# Values estimated by a neural network for known or invented materials

With ML-r²SCAN+U, we obtain for Ba2O2BrCl [#99] a CBM effective mass of 0.57 m0.
Calculations on La2(CN2)NCl [Cmmm] with ML-r2SCAN meta-GGA yield a CBM effective mass of 0.90 m0.
With ML-r2SCAN meta-GGA, we obtain for FeCS [#14] a CBM effective mass of 1.95 m0.
Calculations on Zn2CdF6 [#62] with ML-r2SCAN meta-GGA yield a CBM effective mass of 0.44 m0.
With ML-r²SCAN+rVV10, we obtain for C6H8N2ZnO4S [#63] a CBM effective mass of 4.9 m0.
Calculations on Rb5NaO2Se [P4/mmm] with ML-r²SCAN+rVV10 yield a CBM effective mass of 0.44 m0.
With ML-r²SCAN+U, we obtain for YCoO3 [C2/c] a CBM effective mass of 3.4 m0.
With ML-r²SCAN+rVV10, we obtain for C4H4CdBr4O6 [P21/c] a CBM effective mass of 6.0 m0.
With ML-r2SCAN meta-GGA, we obtain for BaAl4Sb2O12 [I4/m] a CBM effective mass of 0.47 m0.
Calculations on InLiK2Br6 [#225] with ML-r²SCAN+rVV10 yield a CBM effective mass of 0.39 m0.
Calculations on Hf3MnNaO8 [#8] with ML-r²SCAN+U yield a CBM effective mass of 6.8 m0.
With ML-r²SCAN+rVV10, we obtain for Bi3Zn2Cs11O15 [#74] a CBM effective mass of 0.69 m0.
With ML-r2SCAN meta-GGA, we obtain for Sc4CaSr3O10 [#164] a CBM effective mass of 1.01 m0.
With ML-r²SCAN+rVV10, we obtain for Zn2AsCl [I-42d] a CBM effective mass of 0.185 m0.
With ML-r2SCAN meta-GGA, we obtain for WAc2O6 [#14] a CBM effective mass of 2.10 m0.
With ML-r²SCAN+U, we obtain for UNaCl4 [#15] a CBM effective mass of 1.61 m0.